Estimated by a model fitted to DFT

- FePt(100) (P4/mmm) on a NbRh3(111) (Pm-3m) substrate: ML-predicted r2SCAN+rVV10 work of separation W_sep 4.2 J m-2
- RbTbS2(10-14) (R-3m) on a ZnSnSb2(110) (I-42d) substrate: ML-predicted r2SCAN+rVV10 work of separation W_sep 0.5 J m-2